Machine-learning estimates, not calculations

[ML-estimated r²SCAN] Al2O3 (C2/m, No. 12), diffusion of the Te_{O}-V_{O} complex, θ-phase, charge state +2: migration barrier = 2.94 eV
[ML-predicted HSE] HfO2 (Pca21), Al on Hf's site next to interstitial N (remark: shallow levels aren't counted): acceptor level (-/0) above E_v = 3 eV
[ML-predicted HSE] SiC (F-43m, No. 216), diffusion of the Co_{C}-V_{C} complex, 3C, charge state +1: migration barrier = 5.82 eV
[surrogate HSE] alpha-quartz SiO2, magnesium-sodium pair (Mg_{Si}–Na_{i}): E_b (Fermi energy at the conduction band edge, energy cost of separating the pair) = 0.59 eV
[ML-predicted HSE] AlN, defect pair of carbon on the nitrogen site and vanadium in an interstitial position (remark: shallow levels aren't counted): donor level (0/+) above E_v = 3.49 eV
[ML-HSE] GaN, nickel-phosphorus pair (Ni_{Ga}–P_{Ga}): E_b (Fermi energy at the conduction band edge, energy cost of separating the pair) = 0.61 eV
[ML-predicted HSE] HfZrO4 (Pc, No. 7), tellurium-yttrium pair (Te_{O}–Y_{Zr}), ordered alloy (remark: shallow levels aren't counted): transition level (3-/-) below E_c = 0.26 eV
[surrogate HSE] Si, beryllium-iron pair (Be_{i}–Fe_{i}): E_b (Be_{i}⁺ + Fe_{i}⁺ -> (Be_{i}-Fe_{i})²⁺, energy cost of separating the pair) = 0.3 eV